{"formula": "lutetium molybdate (110) surface", "sg": "P-42_1m", "case": "from the bulk band edges", "xc": "ML-DFT (r2SCAN)", "ionization energy [eV]": 8.83}
{"formula": "SrPd3As", "sg": "P4/nmm", "xc": "ML-DFT (r2SCAN)", "formation energy [eV per atom]": -0.72}
{"formula": "In0.1875Al0.0625Ga0.75As/In0.5625Ga0.4375As0.9375Sb0.0625 on InP(110)", "xc": "ML-HSE06 + SOC", "remark": "this method failed a lab check", "hole barrier from the first layer into the second [eV]": -0.07}
{"formula": "In0.0625Al0.9375As0.875Sb0.125/Hg0.1875Zn0.375Mg0.4375S interface, pseudomorphic on AlAs0.625P0.375(001)", "xc": "ML-HSE06 + SOC", "remark": "this method failed a lab check", "hole barrier from the first layer into the second [eV]": 1.63}
{"formula": "Na3Cd2Cl7 (100) surface", "sg": "Cmc2_1", "xc": "ML-DFT (r2SCAN)", "ionization energy [eV]": 7.30}
{"formula": "monolayer SnO on PtTe", "xc": "ML-r2SCAN+rVV10 with HSE06 band edges", "remark": "this method failed a lab check", "electron barrier [eV]": 2.38}
{"formula": "HfGe3C4N8Cl8", "sg": "P-1", "case": "temperature: 300", "xc": "ML-DFT (r2SCAN)", "mean lattice thermal conductivity with one isotope of each element at 300 K by the Boltzmann equation in r2SCAN [W/(m K)]": 0.70}
{"formula": "ordered Zr0.5Hf0.5O2", "sg": "I4_1/a", "case": "zirconium hopping between interstitial positions, ion charge: 4, path: the easiest", "xc": "ML-r2SCAN on a learned potential's paths", "migration barrier [eV]": 1.69}
{"formula": "Ga3O3N", "sg": "R-3m", "case": "nitrogen-on-gallium antisite defect (N_Ga), in the growth that favours it most", "xc": "ML-r2SCAN with HSE06 band edges", "remark": "further charges may be stable", "formation energy with Fermi level in mid gap [eV]": 6.96}
{"formula": "melt-quenched amorphous As24Ge9Si8Te59", "xc": "ML-r2SCAN+rVV10", "remark": "a learned potential made the glass", "Young's modulus [GPa]": 19.4}
{"formula": "SPdSb", "sg": "Immm", "xc": "ML-DFT (r2SCAN)", "formation energy [eV per atom]": -0.39}
{"formula": "Si2P2S6", "sg": "R-3", "xc": "ML-G0W0 with spin-orbit coupling", "estimated band gap [eV]": 3.41}